Estimated by a model fitted to DFT

Compound, Symmetry, Case, Functional, Migration barrier [eV]
aluminum arsenide (AlAs), F-43m, "interstitial lutetium (Lu_i) diffusion, zinc-blende, 3+ charge state", estimated DFT-r2SCAN, 1.65
Al2O3, R-3c, "Cd migration by the vacancy mechanism, corundum, on Al's site, paired with a vacancy of Al, charge -4", ML-predicted DFT-r2SCAN, 2.47